Sn2In2SrBa3Ge (Cm) / ML-r2SCAN+rVV10 / cohesive energy: 3.48 eV atom⁻¹